Provenance: each value below was estimated by a machine-learned model emulating the named method, and none was calculated or measured. Some random noise has been added.

ML-predicted DFT-r2SCAN | the amorphous Ga2O3/Si (100) heterointerface hosting Zn at an interstitial site (remark: an idealized interface; a learned potential made the glass) | interface segregation energy (referenced to the dopant inside the semiconductor, negative if the best interface site attracts it) | about -1.4 eV
ML-predicted DFT-HSE06 | the (S(i) + W(Ge)) complex in zinc-blende Si0.5Ge0.5 (long-range-ordered alloy) | binding energy (positive if they attract) (between neutral defects) | 1.7 eV
The ML-predicted DFT-r2SCAN dopant segregation energy (best interface site relative to the semiconductor interior, negative if the interface is preferred) for N on the Ge sublattice sitting between the amorphous Lu0.8Nb0.2O1.7 film and the Ge (100) surface (remark: an idealized interface; a learned potential made the glass) is about -0.5 eV.
Method: ML-predicted DFT-HSE06; property: association energy for neutral pair from neutral constituents (isolated defects minus complex); structure: Pd on Ti's site next to interstitial C in anatase TiO2 (I41/amd); value: 1.9 eV.
Going by ML-predicted DFT-HSE06, the binding energy Eb (positive = bound) for neutral defects for a vacancy of Si next to Pd on Si's site in diamond cubic Si (Fd-3m) should be 2.79 eV.
Using ML-predicted DFT-HSE06, we find that the binding energy (neutral defects, > 0 is attractive) for Cl on Si's site next to interstitial Mo in diamond cubic Si (Fd-3m) is 2.2 eV.
Q: What is the ML-predicted DFT-r2SCAN segregation energy (dopant energy at the best interface site minus that inside the semiconductor) for Se at a site normally held by Si at the buried interface of ScRh (relaxed from COD 2310892)-covered SiGe (110) (remark: an idealized interface)? A: -1.6 eV.
The ML-predicted DFT-r2SCAN interface segregation energy for one N atom in place of a host Ge atom at an interface site in the amorphous TiO2/Ge (100) stack (remark: an idealized interface; a learned potential made the glass) is -1.3 eV.
The short answer is that the ML-predicted DFT-HSE06 complex binding energy (positive means attraction) for neutral defects for substitutional Ag next to substitutional Pd in α-germanium is 0.5 eV.
Note on a complex of substitutional selenium on the germanium site and a nitrogen interstitial defect in zincblende SiGe (F-43m, compositionally ordered alloy): E_bind for neutral defects (energy released on pairing) with ML-predicted DFT-HSE06 is 2.0 eV.
Question: For an extra Au atom between lattice sites bound to a vacancy with three Al on neighbouring lattice sites in diamond cubic Si (remark: all defects neutral), what is the interstitial-to-cluster binding energy in ML-predicted DFT-HSE06? Answer: 4.18 eV.
The entry for the N interstitial at an interface site in the EuSi2/SiGe (100) stack (remark: an idealized interface) records the ML-predicted DFT-r2SCAN dopant segregation energy (best interface site relative to the semiconductor interior, negative if the interface is preferred) as about -3.2 eV.
We report the ML-predicted DFT-r2SCAN segregation energy (best interface site versus semiconductor bulk, negative values favour pile-up) for a substitutional Te atom at the junction of ZrGe2 and Si (100) (remark: an idealized interface) as -1.4 eV.
The binding energy of the complex for neutral pair from neutral constituents (> 0 is attractive) obtained with ML-predicted DFT-HSE06 for a Cr dopant on a Ga site next to interstitial Pd in GaAs is about 0.9 eV.
Checked the ML-predicted DFT-HSE06 binding energy of the complex (positive means attraction) for neutral pair from neutral constituents for a pair made of Si-site B and interstitial Hf in zinc-blende Si0.5Ge0.5 (F-43m, No. 216, compositionally ordered alloy) and got 1.64 eV.
ML-predicted DFT-HSE06 E_bind (positive means attraction) for neutral pair from neutral constituents for Sn_Zn-Zn_i in zinc oxide ZnO: -0.1 eV.
With ML-predicted DFT-r2SCAN, the dopant segregation energy for Te on the Si sublattice at the buried interface of TaGe2-covered Si (110) (remark: an idealized interface) is -2.2 eV.
Turning to vanadium substituting for Hf next to H substituting for O in HfSiO$_{4}$ (hafnium silicate) (I4$_{1}$/amd), the ML-predicted DFT-HSE06 pairing energy for neutral defects (positive if bound) amounts to 3.77 eV.
